Machine-learning estimates, not calculations

With surrogate r2SCAN+rVV10, we obtain for Fm-3m PbS(110) on I-42d AgInSe2(110) an ideal work of separation of 0.8 J/m^2.